Values estimated by a neural network for known or invented materials (not first-principles results).

Fr8NaLi7Cl16 [Aea2]
functional: ML-PBE0
predicted band-gap energy: 6.51 eV

Bi2O2Se(112) with a Li(110) overlayer
functional: ML-r²SCAN+rVV10
remark: this method failed a lab check
ideal work of separation: 2.15 J m⁻²